Learned estimates of DFT results for materials that may not exist (not simulated directly)

* RhSi/3C-SiC(001): ML-r²SCAN γ_int 1.64 J/m2
* orthorhombic LaO6SbW in Pca21, no. 29: ML-HSE06 estimated bandgap energy 3.98 eV